Surrogate-model predictions

bulk 2H-WSe₂ (space group P6₃/mmc, #194), Niᵢ migration, +2 charge state by surrogate r2SCAN meta-GGA -> migration barrier 1.17 eV
rutile TiO₂ (space group P4₂/mnm, #136), Niᵢ migration, +3 charge state by ML-predicted r2SCAN meta-GGA -> migration barrier 1.04 eV
orthorhombic Si₂N₂O (space group Cmc2₁, #36), Snᵢ migration, +2 charge state by ML-HSE06 hybrid DFT -> migration barrier 0.93 eV
4H-SiC (space group P6₃mc, #186), Niᵢ migration, +1 charge state by ML-r2SCAN meta-GGA -> migration barrier 1.59 eV